ML-r2SCAN gives NiP3 on InAs(110) an areal energy density of the interface of 0.90 J/m2.
ML-r2SCAN with HSE06 band edges predicts that the ScAg–H-terminated diamond(111) interface (remark: this method failed a lab check) has a barrier height ΦBn of 4.39 eV.